Estimates, from a fitted model

ML-estimated transverse velocity [km/s]:
ZnTiPt2As2 (space group F-43m) | 2.12
TbBrO | 2.07
ZnSb2Pd2F | 1.95
Cu2.86Ag0.14SbSe4 | 1.97
CuIn0.9Zn0.1Se2 | 2.00
HgInCs2Cl7 | 1.46
cubic Hf3S4 (space group Fd-3m) | 2.56
Cs2PPtF11 | 1.35